Output of a DFT surrogate for real and hypothetical materials:

ML-r²SCAN predicts that the (112̄4) surface plane of hafnium selenide HfSe (P6̄m2) has a r²SCAN ΔE_ads(S) of -3.3 eV.

ML-HSE06+SOC gives GaAs/Sn on GaP(110) (remark: this method failed a lab check) a barrier height for holes going from the first layer to the second layer of -0.7 eV.